Surrogate-model predictions

1. ZrTe3 (001) [P2_1/m] deposited on La2O3 (110) [Ia-3]: ML-predicted r2SCAN+rVV10 (remark: this method failed a lab check: work of separation) work per unit area to separate the interface into two free surfaces 0.6 J m⁻²